A machine-learned model estimated all of the following values to approximate the stated functional; they are not calculations or measurements. Some random noise has been added.

The interfacial dopant segregation energy obtained with ML-estimated r2SCAN for Sn on a host lattice site at the interface that Si(111) forms with Ti2In5 (remark: an idealized interface) is about -0.6 eV.
For a system consisting of a single Hf interstitial bound to the dopant-decorated vacancy SbV in Ge, the ML-estimated HSE06 attachment energy (one extra neutral interstitial joining a neutral cluster, positive if bound) is 3.13 eV.
This section concerns an overlayer of Ir(111) on O-ended PtCoO2(0001) (delafossite structure) with a sheet density of 2.1e14 B atoms per cm² at the buried interface (remark: this method has passed no lab check, and failed one on pairs that react), whose separation energy per unit area (after relaxation, impurity kept on the side that minimizes the energy) in ML-estimated r2SCAN+rVV10 is 2.8 J/m2.
For a system consisting of Nb occupying one Sr site as a nearest neighbour of Sn occupying one Ti site in SrTiO3 (I4/mcm) (remark: all defects neutral), the ML-estimated HSE06 pair binding energy is 0.8 eV.
Result for the Ti(0001)/WC-ended ζ-Fe2N-type W2C(110) interface with 8.8 atoms of S per square nanometre (remark: this method has passed no lab check, and failed one on pairs that react), ML-estimated r2SCAN+rVV10 level, relaxed separation energy per unit area: 3.2 J/m².
The binding energy (cost of moving the two defects far apart, all species neutral) for cubic BN containing a vacant B site and substitutional Mn on the B site as nearest neighbours, according to ML-estimated HSE06, is 2.1 eV.
Within ML-estimated HSE06, the defect binding energy (pair and separate parts all uncharged, positive means bound) for Pd at a site normally held by Si and Cu at an interstitial site on neighbouring sites in SiGe, ordered as zinc blende (the real alloy is random) comes to 1.9 eV.
The predicted work of separation (relaxed, with the impurity staying on whichever surface gives the lower energy) for a film of Sr(111) on N-ended ε-Fe2N-type Ta2N(-12-11) with an amount of C equivalent to 2.00 ML at the interface (remark: this method has passed no lab check, and failed one on pairs that react), using ML-estimated r2SCAN+rVV10, is 1.86 J/m2.
Q: What is the ML-estimated r2SCAN+rVV10 relaxed interfacial work of separation for an overlayer of Sn(100) on CoSi(110) (FeSi structure) with 1.38 ML of O at the buried interface (remark: this method has passed no lab check, and failed one on pairs that react)? A: 1.6 J/m2.
Density functional theory with ML-estimated r2SCAN puts the separation energy per unit area (after relaxation, impurity kept on the side that minimizes the energy) for the W(110)-on-Fe2P-type Pd2Si(0001) interface carrying 11.1 atoms/nm² of F (remark: not checked against measurements) at about 0.58 J/m2.
ML-estimated r2SCAN | interstitial Cu in the interfacial region of Mg/Si(111) (remark: an idealized interface) | dopant segregation energy (positive if the dopant prefers the semiconductor interior to every interface site) | about -1.9 eV
The total vacancy-dopant binding energy that ML-estimated HSE06 assigns to the MgBe2V complex in Ge (Fd-3m) (remark: all defects neutral) is 2.8 eV.
According to ML-estimated HSE06, the binding energy (neutral pair relative to its separate neutral parts, positive if bound) for Y occupying one Ca site and a vacancy on the Ca sublattice in adjacent positions in the CaF2 lattice equals 6.30 eV.
In the ML-estimated HSE06 description of substitutional B on the Zr site immediately neighbouring the V_O defect in ZrSiO4, the binding energy (cost of moving the two defects far apart, all species neutral) is about 3.54 eV.
Density functional theory with ML-estimated r2SCAN+rVV10 puts the relaxed film-substrate work of separation for the Ta(110)/Fe2P-type Pd2Si(10-11) interface after the addition of 0.82 ML of H (remark: this method has passed no lab check, and failed one on pairs that react) at about 2.4 J/m2.
The predicted pair dissociation energy (energy needed to split the neutral pair into isolated neutral defects) for a single Si atom replacing Be next to a single P atom replacing O in wurtzite BeO, using ML-estimated HSE06, is 5.9 eV.
